Estimated by a model fitted to DFT

compound	functional	remark	result
R3m InSe(0001) on R-3m RbHoO2(0001)	surrogate r2SCAN+rVV10	-	work of interfacial separation 0.26 J m-2
P6/mmm SrAg5(11-21) grown on Pmmn RuB2(001)	surrogate r2SCAN+rVV10	-	work of interfacial separation 2.49 J m-2
MnP-structured PdSi(111)/Cu(001) interface	surrogate r2SCAN+rVV10	this method has passed no lab check, and failed one on pairs that react	work of separation (WoS) 2.82 J m-2
R-3m Bi(0001) grown on R-3m KHoS2(0001)	surrogate r2SCAN+rVV10	this method failed a lab check: work of separation	work of interfacial separation 0.24 J m-2